Machine-learning estimates, not calculations

We ran estimated r2SCAN on Ca_Ru–V_Ru pair in Ru (hcp) and found that its migration barrier is 2.52 eV.
We ran estimated HSE06 on Ti on the Hf sublattice paired with the Cd-on-Hf substitution at nearest-neighbour distance in polar orthorhombic HfO2 in Pca21 and found that its binding energy (positive if they attract) (Cd_Hf(0) + Ti_Hf(0) → Cd_Hf–Ti_Hf(0)) is 0.39 eV.
When Ti_int [+3] in SiC in F-43m (3C) is calculated with ML-estimated r2SCAN, the diffusion barrier is 2.59 eV.
When an extra, interstitial C atom beside substitutional Si on the Ga sublattice in zinc-blende GaAs is calculated with ML-predicted HSE06 (remark: shallow levels aren't counted), the 0/-1 ionization level above the VBM is 1.24 eV.
When a complex of a K_i interstitial and a Si_i interstitial in diamond cubic Si in Fd-3m is calculated with ML-HSE06, the association energy for K_i(+1) + Si_i(-1) → K_i–Si_i(0) is 1.05 eV.
When Hf substituting for Ga directly beside P occupying one N site in α-GaN is calculated with ML-predicted HSE06, the energy gain upon Hf_Ga(+1) + P_N(0) → Hf_Ga–P_N(+1) is -0.22 eV.
We ran ML-estimated HSE06 on N in interstitial configuration carrying total charge +1 in Y2O3 (bixbyite) and found that its diffusion barrier is 2.04 eV.
When the Nb_In-V_O complex in crystalline InGaZnO4, with Ga and Zn ordered in rows is calculated with surrogate HSE06 (remark: shallow levels aren't counted), the transition level above valence band (+4/+2) is 2.15 eV.
We ran estimated HSE06 on an interstitial K atom and the Na_Zr substitutional defect side by side in HfZrO4 in Pc (an ordered alloy) (remark: shallow levels aren't counted) and found that its thermodynamic charge transition level (+1/0) from the valence band is 0.71 eV.
When a complex of substitutional Si on the Al sublattice and a Si atom occupying an Al site in sapphire (Al2O3) is calculated with estimated HSE06, the neutral binding energy is 2.34 eV.
We ran ML-HSE06 on Si at an Al site next to Zn substituting for Al in wurtzite AlN and found that its energy gain upon Si_Al(+1) + Zn_Al(0) → Si_Al–Zn_Al(+1) is 0.16 eV.
We ran surrogate r2SCAN on vacancy-mediated Se_N (V_N partner) in charge state +2 in BN in P63/mmc (hexagonal) and found that its long-range migration barrier is 5.46 eV.